{"formula": "BiYSrSe4(10-1) surface", "sg": "P2/m", "xc": "an ML model of the study of adsorption in HSE06 (starting from r²SCAN's structures)", "hybrid-DFT (HSE06) adsorption energy for *H [eV]": 1.2}